| compound | symmetry | case | functional | remark | result |
|---|---|---|---|---|---|
| Fe4MnMo3NiV3 | P63/m, #176 | - | ML-r²SCAN | - | elastic constant (C44) 77.1 GPa |
| CaO4Rb6 | Pnna, #52 | - | ML-r²SCAN | - | bulk over shear modulus 2.52 |
| Fe3O22Ru2V4Zr3 | P312, #149 | - | ML-r²SCAN+U | - | distance to the next conduction band of its spin 0.01 eV |
| GaLa6O6ReSn3 | Immm, #71 | - | ML-r²SCAN | - | volume 21.2 Å³ per atom |
| Ca3InNa3P4 | P1, #1 | - | ML-HSE06 | - | refractive index 2.54 |
| BeCa2N8Sr2Ta3 | Pm, #6 | - | ML-r²SCAN | - | states at the Fermi level 0.122 per eV per atom |
| Ba5Sr3AgHg | R-3m | - | ML-r²SCAN | - | states at Fermi level 0.90 per eV per atom |
| Pt3Cu4Zn | Immm | - | ML-r²SCAN | probably metallic, and in good metals electrons carry most of the heat | minimum lattice thermal conductivity 0.86 W/(m K) |
| CaO5SiSn | Cc, #9 | - | ML-r²SCAN | - | largest harvesting figure 6.07 GPa |
| CaCsS4V | P21/m, #11 | - | ML-r²SCAN+rVV10 shifted to the HSE06 gap | - | birefringence at 589 nm 0.162 |
| AlBaGa3S7 | Pc, #7 | - | ML-PBEsol | - | net magnetic moment 0.000 μB per atom |
| O6Se2Sn | P21/c, #14 | substitutional C on the Sn site, in the growth that favours it most | ML-r²SCAN with HSE06 band edges | further charges may be stable | formation energy with Fermi level at valence band top (charge 0) 1.61 eV |
| Ba4P4Sn | P42/nmc, #137 | - | ML-r²SCAN with spin–orbit coupling | - | conduction spin splitting coefficient α 0.0000 eV Å |
| BaMg2O7Si2 | I-4m2, #119 | at 300 K | ML-r²SCAN | - | median lifetime (heat carriers) 3.13 ps |
| BeFr2In2Mg3Te8 | C2, #5 | - | ML-r²SCAN+rVV10 | - | Young's modulus 29.2 GPa |
| Bi2AlAs3 | I-4m2 | - | ML-r²SCAN+rVV10 and r²SCAN | - | elastic constant (C33) 68 GPa |
| MgCdO2 | I-42d | - | ML-r²SCAN | - | Debye temperature of the mean phonon frequency 637 K |
| C3Pt2 | P42/mnm, #136 | - | ML-r²SCAN | - | reflectance (450 nm) 46.5 % |
| Bi3C2N4Sc12 | R-3m, #166 | - | ML-r²SCAN | - | Young's modulus 150 GPa |
| Ba4InS6Se2Ta | P-1, #2 | at 300 K | ML-r²SCAN | - | frequency below which heat is carried (50%) 28.8 cm-1 |
| Ca47O16SV16 | I4/mmm, #139 | - | ML-r²SCAN | - | largest atomic moment 2.06 μB |
| AgFeHf5Zn15 | P3m1, #156 | - | ML-r²SCAN | - | highest plasma frequency 2.37 eV |
| AgCl3LiRb | Cmcm, #63 | - | ML-r²SCAN+rVV10 shifted to the HSE06 gap | - | refractive index at 589 nm (along c) 1.74 |
| FeGa4Tc3 | P4/mmm, #123 | - | ML-r²SCAN | - | transverse sound speed 2.61 km/s |